Estimates, from a fitted model

Table. ML-estimated melting point [K].
O5SiSm2: 2200
Cs8Tb2PtBr16: 920
ZrBi2: 1400
Al2CuF8: 1000
cubic TbRb3Cl6 (space group Fm-3m, cubic): 1100
V4W5: 2500
NCl3: 190
BaAl2GeSe6: 1200
MoMnAs2: 1500
Sc2ZnPd: 1500
Cs9Co3BBr3I15: 720
Zn7Ga6: 440
Ag12As4S13: 760
ScZrGa: 1800
Yb2Zr: 1200
PbBr4: 390
CuPd2Cl6: 630
Li0.27Na0.73AsSe2: 680
Na2HgZrSe4: 1100
LuCu2Si3Au: 1300
Bi0.94Ce0.06I3: 680
KAs4F13: 420
Na2ReCl6: 700
Ce3Co3Ga: 1000
RbNb6PbF18: 1100
SrTeSn2S2: 1100
Ca2MoO5: 1600
As2Se5: 510
orthorhombic SbF5 (space group Cmc21, orthorhombic): 380
Ga4W: 1100
Lu3(SiCo3)2: 1700